Predictions of a model fitted to DFT for possibly hypothetical materials

Q: What does ML-r²SCAN+rVV10 with HSE06 band edges give for the hexagonal WS₂(0001)/anosovite-type Ta₃N₅(110) heterointerface?
A: The valence offset (film less substrate) is 0.44 eV.

Task: estimate the ML-r²SCAN+rVV10 with HSE06 band edges result for the tetragonal InGaSb₂(001) [zincblende (100)]/tetragonal In₂S₃(001) heterointerface.
Answer: valence offset (film less substrate) 2.00 eV

Task: estimate the ML-r²SCAN+rVV10 with HSE06 band edges result for the cubic BaO(100)/cubic PbS(110) heterointerface.
Answer: valence offset (film less substrate) -1.33 eV

Task: estimate the ML-r²SCAN+rVV10 with HSE06 band edges result for I41/a SrAu2O4(110) on I4/mmm Ba4Sb2O(001).
Answer: valence offset (film less substrate) -2.04 eV

Q: What does ML-r²SCAN+rVV10 with HSE06 band edges give for R-3m RbLaO2(0001) on C2/m MnPS3(001)?
A: The valence offset (film less substrate) is 1.68 eV.

Q: What does ML-r²SCAN+rVV10 with HSE06 band edges give for the cubic SrTiO₃(100)/hexagonal InGaO₃(0001) heterointerface?
A: The valence offset (film less substrate) is 1.03 eV.

Q: What does ML-r²SCAN+rVV10 with HSE06 band edges give for the B1 KF(100)/TiO₂(100) (P4₂/mnm) heterointerface?
A: The valence offset (film less substrate) is 0.19 eV.

Task: estimate the ML-r²SCAN+rVV10 with HSE06 band edges result for the hexagonal MoTe₂(0001)/tetragonal SnO₂(110) heterointerface, lattice match 3.
Answer: valence offset (film less substrate) 3.01 eV

Q: What does ML-r²SCAN+rVV10 with HSE06 band edges give for the rhombohedral BaTiF₆(011̄2)/cubic ZnTe(110) heterointerface?
A: The valence offset (film less substrate) is -5.65 eV.

Task: estimate the ML-r²SCAN+rVV10 with HSE06 band edges result for the tetragonal MgAs₄(103)/tetragonal Si₃Ge(112) [diamond structure (110)] heterointerface.
Answer: valence offset (film less substrate) -0.37 eV

Task: estimate the ML-r²SCAN+rVV10 with HSE06 band edges result for the wurtzite-derived Zn₂PN₃(100)/monoclinic ScAl₃N₄(010) [wurtzite (11-20)] heterointerface.
Answer: valence offset (film less substrate) 0.19 eV

Task: estimate the ML-r²SCAN+rVV10 with HSE06 band edges result for the orthorhombic CaBr₂(010)/hexagonal ZnO(101̄0) heterointerface.
Answer: valence offset (film less substrate) 0.05 eV

Q: What does ML-r²SCAN+rVV10 with HSE06 band edges give for the hexagonal CuScO₂(101̄0)/cubic SnF₃(100) heterointerface?
A: The valence offset (film less substrate) is 1.77 eV.

Task: estimate the ML-r²SCAN+rVV10 with HSE06 band edges result for the hexagonal WSe₂(0001)/orthorhombic Rb₂PtS₂(011) heterointerface.
Answer: valence offset (film less substrate) -0.60 eV

Q: What does ML-r²SCAN+rVV10 with HSE06 band edges give for I4/mmm Ba4Sb2O(001) on Fm-3m SnTe(111)?
A: The valence offset (film less substrate) is -0.33 eV.

Q: What does ML-r²SCAN+rVV10 with HSE06 band edges give for the rhombohedral NaRhO₂(0001)/trigonal TiS₂(0001) heterointerface?
A: The valence offset (film less substrate) is -0.74 eV.

Q: What does ML-r²SCAN+rVV10 with HSE06 band edges give for F-43m ZnS(110) on Ibam Ba2ZnSb2(110)?
A: The valence offset (film less substrate) is -2.42 eV.

Task: estimate the ML-r²SCAN+rVV10 with HSE06 band edges result for the orthorhombic BaI₂(100)/trigonal SiO₂(101̄0) heterointerface, lattice match 2.
Answer: valence offset (film less substrate) 3.03 eV

Task: estimate the ML-r²SCAN+rVV10 with HSE06 band edges result for the zircon-type HfSiO₄(101)/cubic Ge(111) heterointerface.
Answer: valence offset (film less substrate) -3.47 eV

Task: estimate the ML-r²SCAN+rVV10 with HSE06 band edges result for Fm-3m Cs2PbCl6(111) on Fm-3m CaS(100).
Answer: valence offset (film less substrate) -1.87 eV

Task: estimate the ML-r²SCAN+rVV10 with HSE06 band edges result for the pyrochlore-type La₂Zr₂O₇(110)/orthorhombic Sc₂Se₃(001) heterointerface.
Answer: valence offset (film less substrate) -2.43 eV

Q: What does ML-r²SCAN+rVV10 with HSE06 band edges give for P-4m2 Si3Ge(110) [diamond structure (100)] on C2/c Ta2O5(100)?
A: The valence offset (film less substrate) is 3.99 eV.

Q: What does ML-r²SCAN+rVV10 with HSE06 band edges give for the rhombohedral RbLuO₂(0001)/rhombohedral RbLaO₂(0001) heterointerface, lattice match 2?
A: The valence offset (film less substrate) is -0.02 eV.

Task: estimate the ML-r²SCAN+rVV10 with HSE06 band edges result for the cubic ZrO₂(110)/rhombohedral ZnSnO₃(112̄0) heterointerface.
Answer: valence offset (film less substrate) 0.17 eV

Task: estimate the ML-r²SCAN+rVV10 with HSE06 band edges result for the orthorhombic Ag₂SO₄(001)/hexagonal MoTe₂(0001) heterointerface.
Answer: valence offset (film less substrate) -1.29 eV

Q: What does ML-r²SCAN+rVV10 with HSE06 band edges give for I-42d AgInSe2(110) on F-43m ZrCoBi(110)?
A: The valence offset (film less substrate) is -0.64 eV.

Q: What does ML-r²SCAN+rVV10 with HSE06 band edges give for F-43m CdSe(100) on F-43m InAs(100)?
A: The valence offset (film less substrate) is -0.72 eV.

Task: estimate the ML-r²SCAN+rVV10 with HSE06 band edges result for the tetragonal BaTe₃(100)/tetragonal CuAlS₂(101) heterointerface.
Answer: valence offset (film less substrate) 0.12 eV

Q: What does ML-r²SCAN+rVV10 with HSE06 band edges give for the orthorhombic Sb₂S₃(100)/cubic CuBr(110) heterointerface?
A: The valence offset (film less substrate) is -0.79 eV.

Task: estimate the ML-r²SCAN+rVV10 with HSE06 band edges result for the orthorhombic La₄O₄Se₃(100)/tetragonal Cu₂HgSiTe₄(001) heterointerface.
Answer: valence offset (film less substrate) -0.91 eV

Task: estimate the ML-r²SCAN+rVV10 with HSE06 band edges result for F-43m BN(110) on F-43m BeS(110).
Answer: valence offset (film less substrate) -0.81 eV

Task: estimate the ML-r²SCAN+rVV10 with HSE06 band edges result for the hexagonal AlN(112̄0)/tetragonal CuGaSe₂(110) heterointerface.
Answer: valence offset (film less substrate) -2.02 eV